Properties predicted by machine learning for materials that may not exist (not simulated directly)

- HfSc<sub>4</sub>Pb<sub>2</sub>O<sub>12</sub> in P-1, triclinic: ML-r2SCAN meta-GGA direction-averaged phonon thermal conductivity of the isotopically pure crystal at room temperature from the Boltzmann transport equation with r2SCAN 5 W/(m K)